- AgIn$_3$As$_2$Te$_2$ (P$\bar{4}$m2): ML-r2SCAN+rVV10 shifted to the HSE06 gap birefringence at long wavelengths 0.061